1. Fe2Ge4Mg2O13 [P21/m]: ML-DFT-r2SCAN estimated min. direct gap 2.2 eV